Approximate values from a learned model for real and hypothetical materials

We ran ML-DFT-r2SCAN on the (10-1) surface of Sr2ScPaO6 (P21/c) and found that its valence band maximum below the vacuum level is 5.53 eV.
When the (110) facet of CaAl2SiO6 (P2/c) is calculated with ML-DFT-r2SCAN, the valence band maximum below the vacuum level is 7.04 eV.